Estimates for ideal, clean interfaces

Ta₂Se (001) (P4/nmm) with a TaB₂ (10-11) (P6/mmm) overlayer; ML-r2SCAN+rVV10; work per unit area to separate the interface into two free surfaces 0.62 J/m^2
Sr (111) in contact with AlF₃ (11−20); ML-r2SCAN+rVV10 (remark: this method failed a lab check: a work of adhesion's change between two substrates); reversible work per unit area to separate the interface into two free surfaces 0.64 J/m^2
PtSi (011) (Pnma) with a TiB₂ (0001) (P6/mmm) overlayer; ML-r2SCAN+rVV10; work per unit area to separate the interface into two free surfaces 4.34 J/m^2
BiGaO₃ (100) (Pcca) with a Ru₂Si (001) (Pnma) overlayer; ML-r2SCAN+rVV10 (remark: this method failed a lab check: work of separation); work per unit area to separate the interface into two free surfaces 1.77 J/m^2
AgAlO₂ (11-20) (P6₃/mmc) with an Ag₃Sn (021) (Pmmn) overlayer; ML-r2SCAN+rVV10 (remark: this method failed a lab check: work of separation); work per unit area to separate the interface into two free surfaces 1 J/m^2
Si (111) (Fd-3m) with a SrHg (100) (Pm-3m) overlayer; ML-r2SCAN+rVV10 (remark: this method failed a lab check: work of separation); work per unit area to separate the interface into two free surfaces 2.46 J/m^2
Be (0001) in contact with La₂SiO₅ (100); ML-r2SCAN+rVV10 (remark: this method failed a lab check: a work of adhesion's change between two substrates); reversible work per unit area to separate the interface into two free surfaces 1.11 J/m^2
GaF₃ (10-14) (R-3c) with a TmAu (110) (Pm-3m) overlayer; ML-r2SCAN+rVV10 (remark: this method failed a lab check: work of separation); work per unit area to separate the interface into two free surfaces 2.38 J/m^2
Ca(001) on B-ended Mo2B(001) (CuAl2 structure); ML-r2SCAN+rVV10 (remark: this method has passed no lab check, and failed one on pairs that react); reversible work per unit area to separate the interface into two free surfaces 2.48 J/m^2
Li (110) (Im-3m) with a Co₂FeAl (110) (Fm-3m) overlayer; ML-r2SCAN+rVV10; work per unit area to separate the interface into two free surfaces 2.02 J/m^2
Ba₅Sb₄ (201) (Cmce) with a Mg₂Si (110) (Fm-3m) overlayer; ML-r2SCAN+rVV10; work per unit area to separate the interface into two free surfaces 1.07 J/m^2
P21212 Pd7Se4(110) on Pnnm Zr2Se(010); ML-r2SCAN+rVV10; work per unit area to separate the interface into two free surfaces 3.15 J/m^2